Estimated by a model fitted to DFT

[surrogate HSE06] 4H-SiC, single Be atom replacing C and substitutional B on the C site side by side: binding energy for E_F pinned at the conduction band's bottom = -1.03 eV